Estimates for ideal, clean interfaces

- Ta₂Ni(110)/hexagonal La(0001): estimated r2SCAN+rVV10 work of separation 3.29 J/m²
- Pt(111)/RuB₂(210) stack: estimated r2SCAN+rVV10 (remark: this method has passed no lab check, and failed one on pairs that react) work of separation 4.07 J/m²